Machine-learning estimates, not calculations

compound & functional & remark & work of separation [J/m²] \\
\hline
TiSi2 (111) (Fddd)/orthorhombic Sn2S3 (001) & surrogate r2SCAN+rVV10 & this method failed a lab check: work of separation & 0.6 \\
hexagonal LaCu2 (10-10)/cubic Na (111) & surrogate r2SCAN+rVV10 & - & 1.4 \\